ML-r²SCAN+rVV10 predicts that NiB(010) [Cmcm]/LaSb(100) [Fm-3m] (remark: this method failed a lab check) has a separation work of 1.57 J m-2. ML-r²SCAN+rVV10 gives the cubic HfW2 (110)/tetragonal Cu2ZnGeS4 (001) interface (remark: this method failed a lab check) a separation work of 3.40 J m-2. ML-r²SCAN+rVV10 gives MgO(100) [Fm-3m]/Ta$_{2}$Se(001) [P4/nmm] (remark: this method failed a lab check) a separation work of 0.46 J m-2. ML-r²SCAN+rVV10 gives Pa(101) [I4/mmm]/SiGe(110) [F-43m] (remark: this method failed a lab check) a separation work of 3.03 J m-2.